Neural-network predictions for materials that may not exist (not simulated directly):

Calculations on the (110) surface plane of Y<sub>2</sub>CuGaGe<sub>2</sub> [#25] with ML-DFT-r2SCAN yield a surface energy σ of 1.2 J/m².
With ML-r²SCAN+rVV10, we obtain for the (10-10) surface plane of La<sub>3</sub>ZnAlSe<sub>7</sub> [#173] a surface energy σ of 0.7 J/m².
Calculations on the (10-11) surface plane of Ba<sub>3</sub>SiP<sub>2</sub> [#189] with ML-r²SCAN+rVV10 yield a surface energy σ of 0.7 J/m².
With ML-r²SCAN+rVV10, we obtain for the (100) surface plane of Cs<sub>6</sub>Th<sub>6</sub>Sn<sub>4</sub>Te<sub>18</sub>S [#12] a surface energy σ of 0.2 J/m².
Calculations on the (131) surface plane of LaCl<sub>3</sub> [#63] with ML-DFT-r2SCAN yield a surface energy σ of 0.2 J/m².
With ML-DFT-r2SCAN, we obtain for the (112) surface plane of Pd<sub>2</sub>AuAl [#139] a surface energy σ of 1.3 J/m².
With ML-DFT-r2SCAN, we obtain for the (10-11) surface plane of LaPd<sub>2</sub>Si<sub>2</sub> [#164] a surface energy σ of 1.1 J/m².
Calculations on the (101) surface plane of La<sub>15</sub>ScSi<sub>24</sub>O<sub>72</sub> [#1] with ML-DFT-r2SCAN yield a surface energy σ of 1.0 J/m².